Output of a DFT surrogate (not simulated directly):

[ML-r²SCAN] CaZn(AsO₄)F (C2/c, monoclinic), (001) surface: IP = 7.27 eV
[ML-r²SCAN+rVV10] BeSnAsP (Cc, monoclinic), (010) surface: IP = 5.31 eV
[ML-r²SCAN+D4] La3YSe20 (Cm), (11-1) surface: IP = 5.37 eV
[ML-r²SCAN] RbScSnBr6 (P-1), (01-1) surface: IP = 6.34 eV
[ML-r²SCAN] SrSnO3 (Cmcm), (100) surface: IP = 4.91 eV
[ML-r²SCAN+rVV10] ordered Cd₀.₂Zn₀.₈S (R3m, rhombohedral), (112̄0) surface: IP = 6.26 eV
[ML-r²SCAN+rVV10] Tl₂Y₂ZrSe₆ (C2/m, monoclinic), (100) surface: IP = 4.71 eV
[ML-r²SCAN+rVV10] SrCoOSe (P63mc), (10-10) surface: IP = 4.57 eV